Estimated by a model fitted to DFT

HfZrO4, interstitial Bi atoms in the +5 charge state, ordered ferroelectric / surrogate r2SCAN / activation energy for migration 2.54 eV
zinc-blende InP (F-43m), Ca occupying one In site in the first coordination shell of the Li-on-In substitution / ML-estimated HSE06 / charge-neutral pair binding energy 0.52 eV
wurtzite AlN, Zn_Al-O_i complex / ML-predicted HSE06 / stabilization energy of the pair in Zn_Al(0) + O_i(0) → Zn_Al–O_i(0) 0.65 eV
bixbyite In2O3 (Ia-3), Ni-on-In substitution with an interstitial O atom as its nearest neighbour / ML-estimated HSE06 / neutral complex dissociation energy 0.95 eV